These calculated values have been blurred a little, so none is exact

approximate HSE run on wurtzite AlN, Ge_Al-Y_Al complex (remark: the host may rearrange around Ge_Al–Y_Al(-2); some electrons of Ge_Al–Y_Al(-2) may be the host's own; a lower state of Ge_Al–Y_Al(-2) may be missing) finished: binding energy Eb (> 0 is attractive) for (Ge_Al–Y_Al)′′ from Ge_Al′ + Y_Al^× + e⁻ = 0.5 eV
approximate HSE run on cubic O3Y2, Hf_Y-Zr_Y complex finished: binding energy Eb (> 0 is attractive) for (Hf_Y–Zr_Y)^× from Hf_Y^× + Zr_Y^× = 0.34 eV